Approximate values from a learned model for possibly hypothetical materials:

Ir2ZrS5 (space group C2/m) was studied in ML-r²SCAN, where its E_form equals -0.93 eV/atom. Within ML-r²SCAN, ZrWSrN₄ (space group P2₁/m) is found to have an elastic shear modulus of 30.4 GPa.